Approximate values: calculated results with some random noise added.

Next is a complex of a Be dopant on a Ga site and an In dopant on a Ga site (BeGa–InGa) in gallium nitride, where approximate DFT-HSE06 puts the binding energy (positive if they attract) (Be_Ga(0) + In_Ga(0) → Be_Ga–In_Ga(0)) at 0.20 eV.
Approximate DFT-r2SCAN | a complex of As on the Ga site and Ga on the As site (AsGa–GaAs) in gallium arsenide | binding energy (positive if they attract) (As_Ga(+2) + Ga_As(-1) → As_Ga–Ga_As(+1)) | about 1.9 eV
Turning to a complex of a C dopant on an O site and an interstitial K atom (C_O–K_i) in low quartz (silica), the approximate PBE0 binding energy (positive if they attract) (C_O(0) + K_i(+1) → C_O–K_i(+1)) amounts to 0.31 eV.
Approximate DFT-r2SCAN puts the binding energy (positive if they attract) (Mg_Sc(-1) + N_O(+4) → Mg_Sc–N_O(+3)) for Mg on Sc's site next to N on O's site in cubic Sc2O3 (Ia-3) at about 1.48 eV.
For the binding energy (positive if they attract) (v_O(+2) + v_Si(0) → v_O–v_Si(+2)) for an oxygen–silicon divacancy (VO–VSi) in zircon-type ZrSiO4 (remark: v_O–v_Si(+2) can rearrange into a lower defect; the host may rearrange around v_O–v_Si(+2); v_O–v_Si can rearrange into a lower defect; v_Si(0) can rearrange into a lower defect; the host may rearrange around v_Si(0); v_Si can rearrange into a lower defect), the approximate DFT-HSE06 value is about 3.29 eV.
For a complex of a F dopant on an O site and a F dopant on an O site (FO–FO) in theta-alumina (C2/m), the approximate DFT-HSE06 binding energy (positive if they attract) (F_O(-1) + F_O(+1) → F_O–F_O(0)) is about 1.2 eV.
The table lists the approximate DFT-HSE06 binding energy (positive if they attract) (Si_Ga(+1) + Zn_Ga(-1) → Si_Ga–Zn_Ga(0)) for Si on Ga's site next to Zn on Ga's site in zinc-blende GaAs (F-43m) as about 0.16 eV.
The binding energy (positive if they attract) (Fermi level at mid-gap) obtained with approximate DFT-HSE06 for a complex of a Ta dopant on a W site and an interstitial H atom (Ta_W–H_i) in 2H-tungsten diselenide is about 0.72 eV.
The approximate PBE0 functional places the binding energy (positive if they attract) (La_Hf(-1) + Sc_Hf(-1) → La_Hf–Sc_Hf(-2)) for a complex of a La dopant on a Hf site and a Sc dopant on a Hf site (LaHf–ScHf) in o-hafnium oxide (Pca21) at about 0.13 eV.
